Approximate values from a learned model for real and hypothetical materials (not first-principles results)

1. Cs2Zn(H2As2O7)2·2H2O (P-1): ML-r2SCAN conduction-band effective mass 0.52 m_0